# Values estimated by a neural network for materials that may not exist (not first-principles results)

ML-r²SCAN run on glassy silicon lanthanum yttrium oxynitride (Si₀.₆₂La₀.₁₉Y₀.₁₉O₀.₃₅₈N₀.₉₆₈) (remark: a learned potential made the glass) finished: static dielectric constant = 15.0
ML-r²SCAN run on glassy Si₀.₄₁In₀.₂₄Ti₀.₂₃Zn₀.₁₂Ox (remark: a learned potential made the glass) finished: static dielectric constant = 10.8
ML-r²SCAN run on glassy H₀.₄₃Zr₀.₃₃N₀.₂₄ (ρ = 2.802 g/cm³) (remark: a learned potential made the glass) finished: static dielectric constant = 17.4
ML-r²SCAN run on amorphous Mo38Te62 (remark: a learned potential made the glass) finished: static dielectric constant = 18.4
ML-r²SCAN run on glassy Te₀.₅₈Ge₀.₂₂As₀.₂ (remark: a learned potential made the glass) finished: static dielectric constant = 22.7
ML-r²SCAN run on amorphous Si60Mg26Zr14 oxide (remark: a learned potential made the glass) finished: static dielectric constant = 7.17
ML-r²SCAN run on amorphous Si92Hf8 oxide (remark: a learned potential made the glass) finished: static dielectric constant = 4.31
ML-r²SCAN run on glassy Al₀.₄₃Se₀.₃₄Sb₀.₂₃ (remark: a learned potential made the glass) finished: static dielectric constant = 14.4
ML-r²SCAN run on glassy silicon oxynitride (SiO₁.₇₆₉N₀.₁₅₄) (remark: a learned potential made the glass) finished: static dielectric constant = 4.13
ML-r²SCAN run on amorphous Si88Hf5Mo4Ba3 oxynitride with 22% N (remark: a learned potential made the glass) finished: static dielectric constant = 5.90
ML-r²SCAN run on glassy ScAlOx (Sc:Al = 56:44) (remark: a learned potential made the glass) finished: static dielectric constant = 14.8
ML-r²SCAN run on amorphous W79Ag14Zn7 oxide (remark: a learned potential made the glass) finished: static dielectric constant = 12.2
ML-r²SCAN run on amorphous Ta81Bi19 oxide (remark: a learned potential made the glass) finished: static dielectric constant = 21.4
ML-r²SCAN run on glassy La₀.₄₅Si₀.₃₇B₀.₁₈Ox (remark: a learned potential made the glass) finished: static dielectric constant = 13.2
ML-r²SCAN run on amorphous Ge10As55Te20S15 (remark: a learned potential made the glass) finished: static dielectric constant = 16.3
ML-r²SCAN run on glassy La₀.₈₁Si₀.₀₉Hf₀.₀₅Ba₀.₀₅Ox (remark: a learned potential made the glass) finished: static dielectric constant = 24.0